Surrogate-model predictions

1. α-quartz SiO2, Be on Si's site next to C on O's site: surrogate HSE06 (remark: shallow levels aren't counted) transition level above valence band (-2/-4) 6.95 eV
2. β-Si3N4 in P63/m, Si at an interstitial site adjacent to O on the N sublattice: ML-predicted HSE06 (remark: shallow levels aren't counted) (+3/+2) level measured from the valence band maximum 1.22 eV
3. wurtzite GaN, single Ga interstitial with the Y-on-Ga substitution as its nearest neighbour: estimated HSE06 (remark: shallow levels aren't counted) E(+3/+1) − E_VBM 2.32 eV
4. wurtzite AlN, empty Al lattice site as a nearest neighbour of Mo on the Al sublattice: ML-HSE06 (remark: shallow levels aren't counted) +1/0 level relative to the VBM 1.68 eV
5. β-Ga2O3, Si on Ga's site next to Te on O's site: estimated HSE06 (remark: shallow levels aren't counted) +7/+5 level, VBM-referenced 0.26 eV
6. 4H-SiC, extra, interstitial C atom next to a Li interstitial: ML-HSE06 (remark: shallow levels aren't counted) thermodynamic charge transition level (0/-1) from the valence band 2.01 eV
7. diamond, Cl interstitial beside F replacing a C atom: surrogate HSE06 (remark: shallow levels aren't counted) -1/-2 level, VBM-referenced 4.88 eV
8. ferroelectric orthorhombic HfO2, 1NN complex of a single La atom replacing Hf with the Nb-on-Hf substitution: surrogate HSE06 (remark: shallow levels aren't counted) transition level above valence band (+1/0) 0.6 eV
9. bixbyite In2O3, Mg on In's site next to interstitial N: ML-predicted HSE06 (remark: shallow levels aren't counted) transition level above valence band (+1/0) 1.9 eV
10. rhombohedral LaAlO3, nearest-neighbor pair of an extra, interstitial hydrogen atom and gallium replacing an aluminum atom: estimated HSE06 (remark: shallow levels aren't counted) transition level above valence band (+2/+1) 0 eV
11. quartz-type GeO2, Hf on Ge's site next to Mg on Ge's site: ML-predicted HSE06 (remark: shallow levels aren't counted) energy of the -1/-2 transition above the valence band top 3.2 eV